ML estimates for materials that may not exist (not first-principles results):

| Crystal | Symmetry | Method | Remark | Result |
|---|---|---|---|---|
| NdEuGe2O7 | P2/c | ML-HSE | - | double refraction 0.039 |
| amorphous S77Ni23 oxide | - | ML-r2SCAN+rVV10 | a learned potential made the glass | average cation CN 4.22 |